Values estimated by a neural network for real and hypothetical materials (not simulated directly)

[ML-r2SCAN] tetragonal Co4 Sb2 Y1 (P42/mnm): width of hyperbolic range = 0.000 eV
[ML-r²SCAN shifted to the HSE06 gap] SrB7PC7N7 (P-6m2): direct absorption at 589 nm = 4.6 per μm
[ML-r²SCAN+rVV10 shifted to the HSE06 gap] monoclinic Br30 Ge3 In2 Na6 Sc3 Tl3 (P2): birefringence at 589 nm = 0.047
[ML-r2SCAN] hexagonal Co3 Ir3 Rh1 Y1 (P-6m2): daylight through a 10 nm film = 15.1 %